SrSn2O3 (Pcca) was studied in ML-r2SCAN and r2SCAN+rVV10, where its electronic polarisability equals 16 Å³ per formula unit. Within ML-r2SCAN+U and HSE06, CaV2O(PO4)2 (Pnma) is found to have an electronic polarisability of 17 Å³ per formula unit. Within ML-HSE06 hybrid DFT, Cs2ZnV2O6Cl2 (P-1) is found to have an electronic polarisability of 26 Å³ per formula unit. V12Ga2Ge12O51 (P-1) was studied in ML-r2SCAN+U and HSE06, where its electronic polarisability equals 50 Å³ per formula unit. Ta3AlS3O6 (C2/c) was studied in ML-r2SCAN meta-GGA, where its electronic polarisability equals 31 Å³ per formula unit. Sr2Mn2OTe2F2 (I4/mmm) was studied in ML-r2SCAN and HSE06, where its electronic polarisability equals 24 Å³ per formula unit. Within ML-r2SCAN meta-GGA, Li4Cr5O17 (P-1) is found to have an electronic polarisability of 35 Å³ per formula unit. Within ML-r2SCAN meta-GGA, Na4WSe4S (I4/mmm) is found to have an electronic polarisability of 35 Å³ per formula unit. dineptunium pentoxide (P2/c) was studied in ML-r2SCAN+U and HSE06, where its electronic polarisability equals 14 Å³ per formula unit. Within ML-HSE06 hybrid DFT, InAl3S6 (P31) is found to have an electronic polarisability of 30 Å³ per formula unit. Within ML-r2SCAN meta-GGA, ErAsSe (Pnma) is found to have an electronic polarisability of 13 Å³ per formula unit. Within ML-HSE06 hybrid DFT, K2RbGa3Si3 (P-1) is found to have an electronic polarisability of 38 Å³ per formula unit. Within ML-HSE06 hybrid DFT, Bi8ZrSi7O28 (Cm) is found to have an electronic polarisability of 53 Å³ per formula unit. Cs2LiAlF6 (C2) was studied in ML-r2SCAN meta-GGA, where its electronic polarisability equals 11 Å³ per formula unit. Within ML-HSE06 hybrid DFT, NaLiLaNdO4 (P63/mmc) is found to have an electronic polarisability of 12 Å³ per formula unit. PtSi3P4 (I-42m) was studied in ML-r2SCAN meta-GGA, where its electronic polarisability equals 29 Å³ per formula unit. SrCoV2O7 (P-1) was studied in ML-HSE06 hybrid DFT, where its electronic polarisability equals 17 Å³ per formula unit. Within ML-HSE06 hybrid DFT, MgAg2GeTeSe3 (P1) is found to have an electronic polarisability of 34 Å³ per formula unit. Within ML-r2SCAN meta-GGA, LaBO3 (P312) is found to have an electronic polarisability of 7 Å³ per formula unit. Nd2Mg2O5 (Pna21) was studied in ML-r2SCAN and HSE06, where its electronic polarisability equals 13 Å³ per formula unit. Within ML-HSE06 hybrid DFT, Ta3Bi4PO16 (I41/acd) is found to have an electronic polarisability of 43 Å³ per formula unit. CdTiS3 (R3c) was studied in ML-r2SCAN meta-GGA, where its electronic polarisability equals 19 Å³ per formula unit. Within ML-HSE06 hybrid DFT, YAgGeTe3 (R3m) is found to have an electronic polarisability of 32 Å³ per formula unit. Ca2BeMoN4 (Pmn21) was studied in ML-r2SCAN meta-GGA, where its electronic polarisability equals 15 Å³ per formula unit.